Estimates for ideal, clean interfaces

film of orthorhombic ScAlN₂ (110) [wurtzite (10-10)] on cubic Rb₂O (110)
functional: surrogate r2SCAN+rVV10
work of separation: 1.98 J/m²

film of cubic SrMg (100) on MgCu2-type YNi₂ (111)
functional: surrogate r2SCAN+rVV10
work of separation: 2.51 J/m²

film of full-Heusler Co₂FeAl (100) on orthorhombic Y₃Ge₅ (011)
functional: surrogate r2SCAN+rVV10
work of separation: 3.79 J/m²

film of cubic SrF₂ (111) on cubic Tl₂PtCl₆ (111)
functional: surrogate r2SCAN+rVV10
work of separation: 0.32 J/m²

film of body-centered cubic K (110) on tetragonal PbTiO₃ (100)
functional: surrogate r2SCAN+rVV10
remark: this method failed a lab check: work of separation
work of separation: 0.87 J/m²

Pnma Ca2Si(001) on Cmc21 K2S3(100)
functional: surrogate r2SCAN+rVV10
work of separation: 1.22 J/m²

film of monoclinic HfTe₃ (001) on cubic CaS (100)
functional: surrogate r2SCAN+rVV10
remark: this method failed a lab check: work of separation
work of separation: 0.42 J/m²

film of tetragonal TiAl₃ (112) on tetragonal Zr₂Ni (101)
functional: surrogate r2SCAN+rVV10
work of separation: 3.17 J/m²

film of orthorhombic RuB₂ (001) on cubic Co₂MnSi (110)
functional: surrogate r2SCAN+rVV10
work of separation: 3.47 J/m²

film of tetragonal ZnGeAs₂ (101) on tetragonal AlInAs₂ (100) [zincblende (110)]
functional: surrogate r2SCAN+rVV10
work of separation: 0.92 J/m²

film of face-centered cubic Rh (110) on cubic Ba₃SnO (100)
functional: surrogate r2SCAN+rVV10
work of separation: 2.74 J/m²

Pm-3m TbMg(110) on C2/c ZnSiO3(100)
functional: surrogate r2SCAN+rVV10
remark: this method failed a lab check: work of separation
work of separation: 2.38 J/m²

film of monoclinic Ni₃Sn₄ (100) on rhombohedral Ni₃S₂ (101̄1)
functional: surrogate r2SCAN+rVV10
work of separation: 2.13 J/m²

film of tetragonal Co₂B (110) on cubic YH₂ (111)
functional: surrogate r2SCAN+rVV10
work of separation: 2.83 J/m²

film of hexagonal NbB₂ (101̄1) on cubic SiC₂N₄ (111)
functional: surrogate r2SCAN+rVV10
remark: this method failed a lab check: work of separation
work of separation: 1.21 J/m²

film of hexagonal NbSe₂ (0001) on cubic V₃Si (110)
functional: surrogate r2SCAN+rVV10
work of separation: 2.55 J/m²

film of cementite-type Cr₃C (010) on full-Heusler Co₂FeAl (110)
functional: surrogate r2SCAN+rVV10
work of separation: 5.18 J/m²

film of rock-salt ThGe (100) on tetragonal Ba₂Nb₅O₉ (001)
functional: surrogate r2SCAN+rVV10
work of separation: 2.02 J/m²

P4/nmm SnO(001) on Fm-3m MnS(100)
functional: surrogate r2SCAN+rVV10
work of separation: 0.59 J/m²

P63/mmc Zr2InN(0001) on I-42d ZnCN2(110)
functional: surrogate r2SCAN+rVV10
remark: this method failed a lab check: work of separation
work of separation: 2.08 J/m²

I4/mcm Hf2Si(001) on Cmcm InI(010)
functional: surrogate r2SCAN+rVV10
remark: this method failed a lab check: work of separation
work of separation: 1.79 J/m²

film of inverse perovskite Ti₃InN (110) on tetragonal CoPt (001)
functional: surrogate r2SCAN+rVV10
work of separation: 5.08 J/m²

film of orthorhombic PtSi (100) on hexagonal Zn (0001)
functional: surrogate r2SCAN+rVV10
work of separation: 1.97 J/m²

film of rhombohedral KErS₂ (101̄4) on hexagonal BaNiO₃ (101̄0)
functional: surrogate r2SCAN+rVV10
work of separation: 0.63 J/m²